Predictions of a model fitted to DFT for possibly hypothetical materials (not simulated directly).

La₂PdCu₃ (Fmmm, no. 69) by ML-DFT (r2SCAN) => resistivity ρ at 300 K 34.5 uOhm cm
Mn₆Ge₂Zn (P6̄2m, no. 189) by ML-DFT-PBEsol => resistivity ρ at 300 K 57 uOhm cm
Ba₇Na₁₆ZnO₄ (P3̄m1, no. 164) by ML-DFT (r2SCAN) => resistivity ρ at 300 K 24.9 uOhm cm
Ba₄Ir (Fdd2, no. 43) by ML-DFT (r2SCAN) => resistivity ρ at 300 K 74 uOhm cm